compound	space group	case	functional	remark	result
C10H15NO2S	P21	H vacancy	ML-r2SCAN with HSE06 band edges	further charges may be stable	transition level above valence band (0/-1) 3.9 eV
magnesium titanium oxide Mg₂Ti₃O₈	C2/m	-	ML-r²SCAN	-	predicted band gap 3.1 eV